Surrogate-model predictions

At the ML-r2SCAN+rVV10 level, Ru(10-10) grown on V3Si(110) shows a work of separation of 5.73 J m⁻².

At the ML-r2SCAN+rVV10 level, Pnma Ir2Si(001) on Pm-3m YAg(100) shows a work of separation of 4.31 J m⁻².